Estimates for ideal, clean interfaces

ML-predicted r²SCAN+rVV10 run on Ca(001)/HfO2(−111) (baddeleyite type) interface (remark: this method failed a lab check: a work of adhesion's change between two substrates) finished: work of separation = 1.3 J/m²
ML-predicted r²SCAN+rVV10 run on R-3m RbNdSe2(10-14) on Fm-3m Mg2Ge(110) finished: work of separation = 0.8 J/m²
ML-predicted r²SCAN+rVV10 run on Fddd TiSi2(001) on Cmcm LaRh(010) finished: work of separation = 2.3 J/m²
ML-predicted r²SCAN+rVV10 run on Zr5Te4(110)/cubic PbTiO3(110) (remark: this method failed a lab check: work of separation) finished: work of separation = 1.1 J/m²
ML-predicted r²SCAN+rVV10 run on P-3m1 CaO2H2(0001) on P63mc CdSe(10-10) finished: work of separation = 0.3 J/m²
ML-predicted r²SCAN+rVV10 run on Ta3Al2C(110)/TaSe3(10-2) finished: work of separation = 1.8 J/m²
ML-predicted r²SCAN+rVV10 run on Fm-3m Rh(100) on P63mc BeO(10-10) (remark: this method failed a lab check: work of separation) finished: work of separation = 1.4 J/m²
ML-predicted r²SCAN+rVV10 run on Fm-3m Ag(100) on I-42d CuGaSe2(103) (remark: this method failed a lab check: work of separation) finished: work of separation = 1.1 J/m²
ML-predicted r²SCAN+rVV10 run on Pa(101)/ZrTe2(0001) finished: work of separation = 1.6 J/m²
ML-predicted r²SCAN+rVV10 run on TiAl(110)/ZrTe3(001) finished: work of separation = 1.6 J/m²
ML-predicted r²SCAN+rVV10 run on In(101)/LuRh2(110) finished: work of separation = 3 J/m²
ML-predicted r²SCAN+rVV10 run on Cu(001)/ilmenite-type MgTiO3(10−14) interface (remark: this method failed a lab check: a work of adhesion's change between two substrates) finished: work of separation = 1 J/m²
ML-predicted r²SCAN+rVV10 run on BaPd(010)/NaHoS2(10-14) (remark: this method failed a lab check: work of separation) finished: work of separation = 0.8 J/m²
ML-predicted r²SCAN+rVV10 run on TiSi2(010) [Cmcm]/LiF(100) (remark: this method failed a lab check: work of separation) finished: work of separation = 0.7 J/m²
ML-predicted r²SCAN+rVV10 run on cubic La(111)/Ag(111) finished: work of separation = 2 J/m²
ML-predicted r²SCAN+rVV10 run on Nb3Se4(10-10)/ZrTe2(0001) finished: work of separation = 0.9 J/m²